# Surrogate-model predictions for real and hypothetical materials (not first-principles results)

ML-r2SCAN+rVV10 predicts that trigonal TlHgIrCl6 (No. 149) has a gap to the next-higher conduction band of 0.6 eV. ML-r2SCAN+rVV10 predicts that tetragonal Ag2MgSnSe4 (No. 121) has a gap to the next-higher conduction band of 2.1 eV. ML-r²SCAN predicts that triclinic Ba8SrCa3Se4O24 (No. 1) has a gap to the next-higher conduction band of 0.6 eV. ML-r²SCAN predicts that NaLiZr4N6 (Immm) has a gap to the next-higher conduction band of 0.7 eV.